Rough figures, taken from calculations and perturbed at random

approximate HSE06 gives Cl on O's site next to Mg on Zr's site in monoclinic ZrO2 (space group P21/c) an energy lowering upon pairing, Cl_O(+1) + Mg_Zr(-2) → Cl_O–Mg_Zr(-1) of 1.32 eV.
approximate HSE06 predicts that P substituting for Si beside Mg replacing a Si atom in α-quartz SiO2 (remark: the host may rearrange around Mg_Si–P_Si(-3); Mg_Si–P_Si(-3) may not be converged) has a complex binding energy for total charge -3 of -0.42 eV.
approximate HSE06 predicts that N on O's site next to Ta on Hf's site in HfO2 (space group Pca21) has an association energy for N_O(+2) + Ta_Hf(+1) → N_O–Ta_Hf(+3) of -0.35 eV.
approximate HSE06 predicts that the 1NN complex of O at a site normally held by N with a single N interstitial in wurtzite AlN (remark: O_N–N_i(-2) has rearranged away from the named sites) has an association energy for O_N(+1) + N_i(-3) → O_N–N_i(-2) of 4.9 eV.